Surrogate-model predictions

## β-PbF2(111) with a rhombohedral GeSb2Te4(0001) overlayer
ML-estimated r2SCAN+rVV10 results
work of separation: 0.34 J/m2